# Machine-learning estimates for materials that may not exist

ML-r2SCAN+U and HSE06 run on monoclinic Ca10V3Sn2S20 [P2] finished: electronic dipole polarizability = 85 Å³ per formula unit
ML-r2SCAN and HSE06 run on triclinic AgBiP2O7 [P-1] finished: electronic dipole polarizability = 14.8 Å³ per formula unit